Rough figures, taken from calculations and perturbed at random

formula	symmetry	case	theory	remark	result
monoclinic ordered Hf$_{0.5}$Zr$_{0.5}$O$_{2}$	Pc	tantalum atom occupying a hafnium lattice site paired with an oxygen vacancy defect, an ordered alloy	approximate HSE06	-	charge-state transition level (3+/1+) referenced to the VBM 3.36 eV
tetragonal strontium titanium trioxide	-	$\mathrm{Vac_{O}}$-mediated $\mathrm{Cl_{O}}$ diffusion, +3 charge state	approximate r2SCAN	The guest and the vacancy have formal charges of one sign, so they may repel, and be kept together only by the definition	barrier to long-range migration in three dimensions 0.32 eV
h-boron nitride	-	magnesium atom occupying a boron lattice site paired with a magnesium atom occupying a boron lattice site	approximate HSE06	Mg_B–Mg_B(+2) can rearrange into a lower defect; the host may rearrange around Mg_B–Mg_B(+2); the host may rearrange around Mg_B–Mg_B(+1); Mg_B–Mg_B can rearrange into a lower defect	charge-state transition level (2+/1+) referenced to the VBM -0.57 eV
zincblende Si$_{0.5}$Ge$_{0.5}$	F-43m	carbon atom occupying a silicon lattice site paired with a fluorine interstitial, an ordered alloy	approximate HSE06	C_Si–F_i(+1) can rearrange into a lower defect; C_Si(0) can rearrange into a lower defect; F_i(+1) can rearrange into a lower defect; F_i can rearrange into a lower defect	complex binding energy ($\mathrm{C_{Si}}^{×}$ + $\mathrm{F_{i}}^{•}$ → ($\mathrm{C_{Si}}$-$\mathrm{F_{i}}$)$^{•}$, energy released on pairing) 0.35 eV